an ML model of a dielectric-dependent hybrid + spin-orbit coupling predicts that an YScO3/Ba0.5Ca0.5Hf0.5Ti0.5O3 heterostructure, (001) orientation, at the in-plane lattice constant of K0.5Ag0.5Ta0.75Sb0.25O3 (remark: this method failed a lab check) has an electron barrier from the first layer into the second of -2.40 eV.

an ML model of a dielectric-dependent hybrid + spin-orbit coupling predicts that a KTaO3/KxAg1−xNbO3 (x = 0.5) heterostructure, (001) orientation, at the in-plane lattice constant of BaTiO3 (remark: this method failed a lab check) has an electron barrier from the first layer into the second of -0.59 eV.

an ML model of a dielectric-dependent hybrid + spin-orbit coupling gives a BaSnxGe1−xO3 (x = 0.75)/KNbxSb1−xO3 (x = 0.75) heterostructure, (001) orientation, at the in-plane lattice constant of Sr0.5Pb0.5Zr0.5Sn0.5O3 (remark: this method failed a lab check) an electron barrier from the first layer into the second of 0.74 eV.

an ML model of a dielectric-dependent hybrid + spin-orbit coupling gives a NaTaxSb1−xO3 (x = 0.5)/SrTiO3 heterostructure, (001) orientation, at the in-plane lattice constant of SrTiO3 (remark: this method failed a lab check) an electron barrier from the first layer into the second of -0.96 eV.

an ML model of a dielectric-dependent hybrid + spin-orbit coupling gives a PbHfO3/SrSnO3 heterostructure, (001) orientation, at the in-plane lattice constant of BaSnO3 (remark: this method failed a lab check) an electron barrier from the first layer into the second of -0.78 eV.

an ML model of a dielectric-dependent hybrid + spin-orbit coupling predicts that a β-Al0.25In0.5Ga1.25O3/β-AlxIn1−xGaO3 (x = 0.5) heterostructure, (001) orientation, at the in-plane lattice constant of β-Ga2O3 (remark: this method failed a lab check) has an electron barrier from the first layer into the second of 0.16 eV.

an ML model of a dielectric-dependent hybrid + spin-orbit coupling gives a PbSnO3/CaxPb1−xSnO3 (x = 0.5) heterostructure, (001) orientation, at the in-plane lattice constant of LaIn0.5Lu0.5O3 (remark: this method failed a lab check) an electron barrier from the first layer into the second of 0.23 eV.

an ML model of a dielectric-dependent hybrid + spin-orbit coupling predicts that a LaScO3/SrSnO3 heterostructure, (001) orientation, at the in-plane lattice constant of Sr0.5Pb0.5Hf0.75Ge0.25O3 (remark: this method failed a lab check) has an electron barrier from the first layer into the second of -2.58 eV.

an ML model of a dielectric-dependent hybrid + spin-orbit coupling gives a PbSnO3/Ba0.5Pb0.5Hf0.75Ge0.25O3 heterostructure, (001) orientation, at the in-plane lattice constant of BaSn0.5Ti0.5O3 (remark: this method failed a lab check) an electron barrier from the first layer into the second of 1.38 eV.

an ML model of a dielectric-dependent hybrid + spin-orbit coupling predicts that a CaSnO3/KxNa1−xSbO3 (x = 0.5) heterostructure, (001) orientation, at the in-plane lattice constant of Ba0.5Pb0.5TiO3 (remark: this method failed a lab check) has an electron barrier from the first layer into the second of -2.72 eV.

an ML model of a dielectric-dependent hybrid + spin-orbit coupling gives a KxAg1−xNbO3 (x = 0.5)/PbHfxTi1−xO3 (x = 0.75) heterostructure, (001) orientation, at the in-plane lattice constant of KTaO3 (remark: this method failed a lab check) an electron barrier from the first layer into the second of 0.91 eV.

an ML model of a dielectric-dependent hybrid + spin-orbit coupling gives a SrZrxSn1−xO3 (x = 0.75)/BaZrO3 heterostructure, (001) orientation, at the in-plane lattice constant of LaAlO3 (remark: this method failed a lab check) an electron barrier from the first layer into the second of -0.99 eV.